Note: every value here is a machine-learned estimate of the named method's result; none was calculated or measured. Some random noise has been added.

For a defect pair of Si-site Sb and Si-site Bi in zinc-blende Si0.5Ge0.5 (an ordered alloy), the complex binding energy for neutral defects (isolated defects minus complex) at the estimated hybrid DFT (HSE06) level of theory is about 0.08 eV.
The binding energy (positive if bound) for neutral defects that estimated hybrid DFT (HSE06) assigns to the complex formed by magnesium on a lattice site and interstitial hydrogen (Mg_Ge–H_i) in α-Ge is 1.8 eV.
If you need the incremental binding energy (separate cluster and interstitial minus the combined complex, all neutral) for an extra manganese atom between lattice sites attached to a vacant site bordered by one C in substitutional positions in diamond cubic Si (Fd3̄m, No. 227), estimated hybrid DFT (HSE06) gives about 4.0 eV.
Using estimated hybrid DFT (HSE06), we find that the binding energy (positive if they attract) (between neutral defects) for Br on Si's site next to Pd on Ge's site in zinc-blende SiGe (F-43m, an ordered alloy) is 2.40 eV.
Using estimated hybrid DFT (HSE06), we find that the stepwise interstitial binding energy for diamond-cubic germanium containing a single nickel interstitial attached to a vacancy decorated with three As on adjacent substitutional sites (remark: all defects neutral) is about 2.6 eV.
The estimated hybrid DFT (HSE06) data give the binding energy (positive if they attract) (between neutral defects) for substitutional Ta on the Ge site paired with substitutional Zn on the Ge site in zinc-blende Si0.5Ge0.5 (ordered alloy structure) as 1.12 eV.
Estimated hybrid DFT (HSE06) | a dopant-vacancy complex of composition Se3V in Ge after capturing an extra nickel atom between lattice sites | interstitial detachment energy (cost of moving the added interstitial far from the cluster, all species neutral) | about 1.78 eV
